amorphous germanium-arsenic-antimony-selenium (12 at.% Ge, 11 at.% As, 13 at.% Sb and 64 at.% Se) / an ML model of a learned potential / density: 4.43 g cm⁻³
Si/Si0.09375Ge0.90625 on Si(110) / ML-HSE06+SOC (remark: this method failed a lab check) / valence band lineup (Si measured from Si0.09375Ge0.90625): -0.97 eV